Surrogate-model predictions for known or invented materials (not first-principles results):

## Pd-doped Ta at 450 K
ML-r²SCAN results
free energy of solute segregation to grain boundaries: -0.56 eV

## Al3AgAs2Se2 in P-4m2, Eu at the Ag position, under the most favorable growth conditions for the defect
ML-r2SCAN with HSE06 band edges results
remark: further charges may be stable
defect formation enthalpy with the Fermi energy at midgap: 1.62 eV

## Cr2SnO6 in P4_2/mnm, neutral O vacancy, O-rich growth conditions
ML-r²SCAN results
formation energy E_f: 2.43 eV

## Rb2Sr2Nb2Bi2F5 in P-1
ML-r²SCAN results
ΔHf: -2.42 eV/atom

## I41/amd Sn(100) on R-3m NaHoS2(10-11)
ML-r2SCAN+rVV10 results
remark: this method failed a lab check
work of separation: 0.46 J m-2

## Zn in Rh at 550 K
ML-r²SCAN results
free energy of solute segregation to grain boundaries: -0.24 eV

## TlNa3Te2 in Pn-3m
ML-r2SCAN+rVV10 results
estimated energy band gap: 1.51 eV

## AlAsSb (43.75% Sb)/In0.125Al0.375Ga0.5As, pseudomorphic on Al0.375Ga0.625As(001)
ML-HSE06 + spin-orbit coupling results
remark: this method failed a lab check
conduction-band offset (second layer minus the first layer): 0.17 eV

## a-SiO2/a-HfO2 heterostructure with a ternary oxide interlayer of 75 cation% Ta and 25 cation% C
ML-r²SCAN results
remark: a learned potential made the glass; this method failed a lab check; the HfO2 is largely crystalline
threshold voltage shift: -0.316 V

## Ca2PN3 in Cmc2_1, Si at the N position, under the most favorable growth conditions for the defect
ML-r2SCAN with HSE06 band edges results
remark: further charges may be stable
defect formation enthalpy with the Fermi energy at midgap: 5.96 eV

## Pd6VSb in Fm-3m, (110) surface plane
ML-r²SCAN results
surface energy σ: 1.57 J m-2

## HgBeGe2P4 in I-4
ML-r²SCAN results
static dielectric constant κ: 13.8

## Pd2Ga5Ir2 in C2/m
ML-r²SCAN results
bare plasma frequency ωpl: 4.50 eV

## ZrTaScO6 in P4_2nm
ML-r2SCAN+U results
effective mass of electrons: 1.90 m₀

## interface between Cu3Au(111) and Si3N4(10−10) (α-silicon nitride type)
ML-r2SCAN+rVV10 with HSE06 band edges results
ΦBn: 4.21 eV

## VGe2 contact to CdZnTe2(110)
ML-r²SCAN results
γ_int: 1.13 J m-2